Calculated results with some random noise added

Compound & Symmetry & System & Method & Remark & Result \\
\hline
zircon-type ZrSiO4 & I41/amd, No. 141 & Li_i migration, q = +1 & approximate r²SCAN & - & energy barrier for migration along [0 0 1] 0.15 eV \\
monoclinic zirconia & - & Ga-Cl pair (GaZr–ClO) & approximate HSE & the host may rearrange around Cl_O–Ga_Zr(+4); the host may rearrange around Cl_O(+3); the host may rearrange around Ga_Zr(+1) & pair binding energy (Cl_O^3+ + Ga_Zr^+ -> (Cl_O–Ga_Zr)^4+, energy released on pairing) 2.21 eV \\
monoclinic hafnium oxide & P21/c, No. 14 & H_i migration, q = -1 & approximate HSE & The r2SCAN search in the smaller supercell gave a path whose top lies 0.5 eV above this path's highest saddle in that same cell & E_mig within the (1 0 0) plane 1.33 eV \\
HZO & Pc, No. 7 & vacancy-W pair (VZr–WHf), ordered alloy & approximate HSE & some electrons of W_Hf–v_Zr(-8) may be the host's own; W_Hf–v_Zr(-8) may not be converged; the host may rearrange around W_Hf–v_Zr(-8); some electrons of W_Hf(-4) may be the host's own; v_Zr can rearrange into a lower defect; a level of W_Hf–v_Zr may be missing & pair binding energy (W_Hf^4- + V_Zr^4- -> (W_Hf–V_Zr)^8-, energy released on pairing) -1.55 eV \\
4H-silicon carbide & P63mc, No. 186 & Ar_i migration, q = 0 & approximate r²SCAN & At the highest saddle the closed shell isn't the lowest electronic state & E_mig within the (0 0 1) plane 2.37 eV \\
bixbyite scandium oxide & Ia-3, No. 206 & Cu_i migration, q = +2, unpaired electrons: 1 & approximate r²SCAN & - & migration energy (Em) for three-dimensional transport 0.6 eV \\
rutile tin dioxide & - & oxygen divacancy (VO–VO) & approximate HSE & - & pair binding energy (neutral defects, energy released on pairing) 0.81 eV \\
cubic boron nitride & - & vacancy-Mg pair (VN–MgB) & approximate HSE & - & ε(-/2-) − Ev 5.96 eV \\